Surrogate-model predictions

{"compound": "P42/mnm RuO2(101) on I41/amd Mo2N(100)", "method": "ML-predicted r²SCAN+rVV10", "interface separation energy [J/m²]": 2.91}
{"compound": "B2 TbZn(100) on orthorhombic BaCu₂S₂(101)", "method": "ML-predicted r²SCAN+rVV10", "remark": "this method failed a lab check: work of separation", "interface separation energy [J/m²]": 2.47}
{"compound": "cubic Ba₃SnO(110) on cubic Cu₃VS₄(110)", "method": "ML-predicted r²SCAN+rVV10", "remark": "this method failed a lab check: work of separation", "interface separation energy [J/m²]": 1.93}
{"compound": "orthorhombic Y₄C₅(010) on rhombohedral KSmS₂(101̄4)", "method": "ML-predicted r²SCAN+rVV10", "remark": "this method failed a lab check: work of separation", "interface separation energy [J/m²]": 1.03}
{"compound": "cubic V₃Sn(100) on hexagonal Nb₃Se₄(112̄0)", "method": "ML-predicted r²SCAN+rVV10", "interface separation energy [J/m²]": 1.83}
{"compound": "Pnma BaCu2Se2(101) on I222 Ag2BaSnS4(010)", "method": "ML-predicted r²SCAN+rVV10", "interface separation energy [J/m²]": 0.72}
{"compound": "Im-3m Nb(110) on Imm2 SrSi6N8(110)", "method": "ML-predicted r²SCAN+rVV10", "remark": "this method failed a lab check: work of separation", "interface separation energy [J/m²]": 3.69}
{"compound": "MgCu2-type NdPt₂(111) on tetragonal Pt₃Ge(101)", "method": "ML-predicted r²SCAN+rVV10", "interface separation energy [J/m²]": 3.96}
{"compound": "cubic RuAl(111) on face-centered cubic Pt(111)", "method": "ML-predicted r²SCAN+rVV10", "interface separation energy [J/m²]": 4.72}
{"compound": "cubic V₃Ge(110) on cubic Cu₃Au(111)", "method": "ML-predicted r²SCAN+rVV10", "interface separation energy [J/m²]": 3.63}
{"compound": "W(110) on TiSi(210) (FeB structure)", "method": "ML-predicted r²SCAN+rVV10", "remark": "this method has passed no lab check, and failed one on pairs that react", "work of interfacial separation per unit area [J/m²]": 4.19}
{"compound": "monoclinic Sr₂Ru₃O₁₀(100) on orthorhombic Au₂O₃(100)", "method": "ML-predicted r²SCAN+rVV10", "remark": "this method failed a lab check: work of separation", "interface separation energy [J/m²]": 1.36}